Surrogate-model predictions

tetragonal CuGaSe<sub>2</sub> (103)/tetragonal Cu<sub>2</sub>CdGeSe<sub>4</sub> (103) was studied in ML-predicted r2SCAN+rVV10, where its work of separation equals 0.88 J/m².
Within ML-predicted r2SCAN+rVV10, cubic ZnTe (110)/monoclinic BaBiO<sub>3</sub> (010) is found to have a work of separation of 0.85 J/m².
Al (111) on top of Mo-terminated SrMoO<sub>3</sub> (001) was studied in ML-predicted r2SCAN+rVV10 (remark: this method has passed no lab check, and failed one on pairs that react), where its work of separation equals 1.85 J/m².
Within ML-predicted r2SCAN+rVV10, cubic TiW (110) [bcc (110)]/orthorhombic YScO<sub>3</sub> (100) (remark: this method failed a lab check: work of separation) is found to have a work of separation of 2.18 J/m².
Within ML-predicted r2SCAN+rVV10, rhombohedral Al<sub>2</sub>O<sub>3</sub> (0001)/orthorhombic BaCl<sub>2</sub> (001) is found to have a work of separation of 1.26 J/m².
trigonal BeF<sub>2</sub> (10-10)/rhombohedral InF<sub>3</sub> (0001) was studied in ML-predicted r2SCAN+rVV10, where its work of separation equals 1.11 J/m².
cubic LaMg (110)/cubic Ni<sub>3</sub>Si (110) was studied in ML-predicted r2SCAN+rVV10, where its work of separation equals 3.67 J/m².
orthorhombic Cu<sub>3</sub>Sn (100)/hexagonal Ti<sub>2</sub>GaC (0001) was studied in ML-predicted r2SCAN+rVV10, where its work of separation equals 3.74 J/m².
Fm-3m Co(111) on R-3m RbLaO2(10-14) was studied in ML-predicted r2SCAN+rVV10 (remark: this method failed a lab check: work of separation), where its work of separation equals 0.79 J/m².
Fm-3m Fe3Al(110) on Pm-3m ScPt(110) was studied in ML-predicted r2SCAN+rVV10, where its work of separation equals 3.16 J/m².
Within ML-predicted r2SCAN+rVV10, cubic Co<sub>2</sub>FeAl (100)/cubic NdMg<sub>2</sub> (100) is found to have a work of separation of 3.14 J/m².
Within ML-predicted r2SCAN+rVV10, Sr (111) on top of SrMoO<sub>4</sub> (001) (remark: this method failed a lab check: a work of adhesion's change between two substrates) is found to have a work of separation of 0.9 J/m².
Ir(001) on RuO2(100) (rutile structure) was studied in ML-predicted r2SCAN+rVV10 (remark: this method has passed no lab check, and failed one on pairs that react), where its work of separation equals 2.89 J/m².
Within ML-predicted r2SCAN+rVV10, P63/m AcCl3(10-10) on Fm-3m KF(100) is found to have a work of separation of 0.29 J/m².
Within ML-predicted r2SCAN+rVV10, Cmc21 HfGeTe4(010) on Pnma LaGaO3(100) is found to have a work of separation of 0.29 J/m².
Within ML-predicted r2SCAN+rVV10, tetragonal NbIr (101)/tetragonal Sr<sub>4</sub>As<sub>2</sub>O (101) (remark: this method failed a lab check: work of separation) is found to have a work of separation of 1.67 J/m².
Within ML-predicted r2SCAN+rVV10, cubic LiI (110)/orthorhombic LaInO<sub>3</sub> (100) is found to have a work of separation of 1.11 J/m².
Within ML-predicted r2SCAN+rVV10, cubic YZn (100)/trigonal BaMg<sub>2</sub>Bi<sub>2</sub> (0001) (remark: this method failed a lab check: work of separation) is found to have a work of separation of 1.67 J/m².
cubic TiW (111) [bcc (111)]/orthorhombic Ti<sub>6</sub>Ge<sub>5</sub> (011) was studied in ML-predicted r2SCAN+rVV10, where its work of separation equals 3.6 J/m².
tetragonal Hf<sub>2</sub>Ge (211)/cubic LaS (100) was studied in ML-predicted r2SCAN+rVV10, where its work of separation equals 1.54 J/m².
Within ML-predicted r2SCAN+rVV10, cubic Si (100)/tetragonal LaCuOS (102) is found to have a work of separation of 1.34 J/m².
Fm-3m TaN(100) on F-43m ScPtSb(110) was studied in ML-predicted r2SCAN+rVV10 (remark: this method failed a lab check: work of separation), where its work of separation equals 1.94 J/m².
Within ML-predicted r2SCAN+rVV10, hexagonal Mg (10-10)/tetragonal CaGeN<sub>2</sub> (110) (remark: this method failed a lab check: work of separation) is found to have a work of separation of 1.33 J/m².
Within ML-predicted r2SCAN+rVV10, tetragonal FeNi (101)/cubic Na (100) is found to have a work of separation of 1.26 J/m².
cubic ZrMo<sub>2</sub> (110)/cubic VN (100) was studied in ML-predicted r2SCAN+rVV10, where its work of separation equals 3.3 J/m².
Within ML-predicted r2SCAN+rVV10, Pnma NiGe(101) on Fm-3m Cu(110) is found to have a work of separation of 3.19 J/m².
cubic LiGa (110)/cubic LuIr<sub>2</sub> (110) was studied in ML-predicted r2SCAN+rVV10, where its work of separation equals 3.19 J/m².
Within ML-predicted r2SCAN+rVV10, Im-3m V(110) on P213 CoSi(110) is found to have a work of separation of 4.46 J/m².
F-43m GaSb(110) on P2/c Lu2WO6(001) was studied in ML-predicted r2SCAN+rVV10, where its work of separation equals 0.7 J/m².
Within ML-predicted r2SCAN+rVV10, hexagonal BaAgSb (0001)/orthorhombic PbO (100) is found to have a work of separation of 0.36 J/m².
Within ML-predicted r2SCAN+rVV10, hexagonal Hf<sub>5</sub>Ge<sub>3</sub> (10-11)/hexagonal Pd<sub>2</sub>Si (10-10) is found to have a work of separation of 3.56 J/m².
P-31m CaSb2O6(11-20) on P3121 Se(10-10) was studied in ML-predicted r2SCAN+rVV10, where its work of separation equals 0.37 J/m².